Estimates, from a fitted model

For each compound: ML-estimated bandgap [eV]; ML-estimated characteristic Debye temperature [K]; ML-estimated formation energy [eV/atom]
CuNiO3 (P21/c) is 0.70 461 -0.81
Hf0.9Ta1.1N3.03O0.12 is 1.71 471 -1.47
Ca1.92Ti0.08Si is 1.24 363 -0.55
SrSm2Te4 (Pnma) is 1.44 181 -1.73
Sr3Mn2O7 is 1.39 481 -2.65
ZrIn4C4 is 0.92 342 0.22
Ti0.98Zn0.02O2 is 3.23 722 -3.25
Si0.95Ge0.05C is 2.82 1074 -0.34